Output of a DFT surrogate for real and hypothetical materials:

compound & space group & system & theory & remark & result \\
\hline
Cs3TaBi2O7 & Pmmn, orthorhombic & - & ML-r2SCAN & - & r2SCAN-BTE orientationally averaged lattice thermal conductivity at room temperature in the isotopically pure limit 1.10 W/mK \\
melt-quenched amorphous Se0.52S0.38Si0.1 & - & - & ML-r2SCAN with HSE06's shift & a learned potential made the glass; this method failed a lab check & predicted optical band gap (Tauc) 1.81 eV \\
Au(111) on GeO2(101) (rutile structure) & - & - & ML-r2SCAN+rVV10 & this method failed a lab check & W_sep 0.77 J m⁻² \\
melt-quenched amorphous silicon tantalum oxynitride (Si0.84Ta0.16O1.699N0.254) & - & - & ML-r2SCAN & a learned potential made the glass & formation energy per atom -2.61 eV per atom \\
PtAs2 & Fm-3m, cubic & - & ML-r2SCAN & - & average linear thermal expansion coefficient at room temperature 7.2 ppm/K \\
Na2ThSnSe4 & I-4 & - & ML-r2SCAN+rVV10 & - & effective mass of electrons 1.22 m₀ \\
La2Be3B6O15 & Pm, monoclinic & - & ML-r2SCAN, with HSE06's ε∞ & - & static dielectric constant 11.6 \\
Ag2Ga2TeS3 & C2, monoclinic & 300 K & ML-r2SCAN+rVV10 & - & monoisotopic lattice thermal conductivity 0.65 W/mK \\
Nd2O2S(0001) deposited on CaMg2N2(0001) & - & - & ML-r2SCAN+rVV10 with HSE06 band edges & 4f levels left out & valence-band edge of the film above that of the substrate -1.81 eV \\
Al & Fd-3m, cubic & single silver impurity atom & ML-r2SCAN & - & heat of solution ΔH_sol from the pure element 0.22 eV \\
InAs0.1875P0.6875Sb0.125/In0.4375Al0.5Ga0.0625As0.75P0.25 on InP(110) & - & - & ML-HSE06 + SOC & this method failed a lab check & conduction-band edge of the second layer above that of the first layer 0.35 eV \\
Pd8In2B & Immm, orthorhombic & - & ML-r2SCAN & - & formation energy -0.41 eV per atom \\
InAs/In0.25Al0.5Ga0.25As0.1875Sb0.8125 on In0.125Al0.875As(001) & - & - & ML-HSE06 + SOC & this method failed a lab check & valence-band edge of the first layer above that of the second layer -0.50 eV \\
Cu7Te & Fm-3m & - & ML-r2SCAN & - & compression modulus 126 GPa \\
LaH3Al & I4mm, tetragonal & - & ML-r2SCAN & - & compression modulus 70 GPa \\
Fe/Ga2AsSb(001) contact & - & - & ML-r2SCAN & - & specific interface energy γi 3.33 J m⁻² \\
Se15H11ClO & P-1, triclinic & - & ML-r2SCAN+rVV10 & - & effective mass of electrons 1.59 m₀ \\
Sc3Ni2Si4 & C2/m, monoclinic & - & ML-r2SCAN & - & ωp 3.07 eV \\
interface between crystalline Zn3Hf and ZrO2 & - & - & ML-r2SCAN & a learned potential made the glass; this method failed a lab check & EWF 3.69 eV \\
C6H4TeN5 & P-1, triclinic & - & ML-r2SCAN+rVV10 & - & shear modulus of elasticity 6.3 GPa \\
Cu2SiSeS2 & Imm2, orthorhombic & Cu-site Pt (Pt_Cu) & ML-HSE06 & further charges may be stable & donor level (1+/0) above Ev 0.49 eV \\
Mn12Ga5 & R32 & (10-10) surface & ML-r2SCAN & - & hydrogen adsorption energy calculated with the r²SCAN functional -0.76 eV \\
La5Ga3 & I4/mcm, tetragonal & - & ML-r2SCAN & - & compression modulus 42.4 GPa \\
MoGe4Al4 & I4/mmm, tetragonal & - & ML-r2SCAN, quasi-harmonic to first order & - & r2SCAN-calculated average linear thermal expansivity at room temperature 11.8 ppm/K \\
Sr3Bi4P2S12 & P41212 & - & ML-r2SCAN & - & formation energy -0.98 eV per atom \\
melt-quenched amorphous phosphorus scandium oxynitride (P0.62Sc0.38O1.788N0.221) & - & - & an ML model of a learned potential & - & ρ 3.07 g/cm³ \\
Sr5Y5Ti2 & Fmm2, orthorhombic & - & ML-r2SCAN & - & ωp 1.32 eV \\
VP4/GaAs(110) contact & - & - & ML-r2SCAN with HSE06 band edges & this method failed a lab check & n-type SBH 0.64 eV \\
Ho3Rh3C2N4 & Amm2 & - & ML-r2SCAN & - & bulk resistivity at room temperature 55 μΩ cm \\
Ba3La8MnCo3Sb6 & R-3m & - & ML-PBEsol + SOC & - & bulk resistivity at room temperature 145 μΩ cm \\
amorphous Si48Ta39Mg13 oxide & - & - & an ML model of a learned potential & - & ρ 4.39 g/cm³ \\
interface between ZrAl and HfSiO4 & - & - & ML-r2SCAN & a learned potential made the glass & W_sep (unrelaxed) 1.84 J m⁻² \\